These calculated values have been blurred a little, so none is exact

alpha-aluminium oxide (space group R-3c), Ti_Al–Zr_Al pair by approximate HSE => pair binding energy for Ti_Al^{•} + Zr_Al^{•} ⇌ (Ti_Al-Zr_Al)^{••} (positive means attraction) -0.9 eV
alpha-gallium(III) nitride, Zn_Ga–V_Ga pair by approximate HSE (remark: Zn_Ga–v_Ga can rearrange into a lower defect) => pair binding energy for Zn_Ga′ + V_Ga^{×} ⇌ (Zn_Ga-V_Ga)′ (positive means attraction) -0.1 eV